Surrogate-model predictions

Within ML-predicted r2SCAN+rVV10, Pm-3m BaZrO3(110) on R-3 Ba2BiSbO6(11-20) is found to have an ideal work of separation of 2.41 J m⁻².
Within ML-predicted r2SCAN+rVV10, Pm-3n V3Ge(100) on I-42m V3S(100) is found to have an ideal work of separation of 4.41 J m⁻².
Within ML-predicted r2SCAN+rVV10, a film of SrAgP(0001) on Bi2Te3(0001) is found to have an ideal work of separation of 0.83 J m⁻².
Within ML-predicted r2SCAN+rVV10, Ni(001) in contact with wurtzite-structured GaN(10−10) (remark: this method failed its lab check) is found to have an ideal work of separation of 2.84 J m⁻².
Within ML-predicted r2SCAN+rVV10, a film of MnPt(001) on InS(100) (remark: this method failed a lab check: work of separation) is found to have an ideal work of separation of 2.38 J m⁻².
Within ML-predicted r2SCAN+rVV10, a film of W2C(111) on YNi2(100) is found to have an ideal work of separation of 4.17 J m⁻².
a film of WSi2(101) on V3Si(111) was studied in ML-predicted r2SCAN+rVV10, where its ideal work of separation equals 4.3 J m⁻².
Within ML-predicted r2SCAN+rVV10, a film of NiB(110) on LiPd(10-11) is found to have an ideal work of separation of 2.7 J m⁻².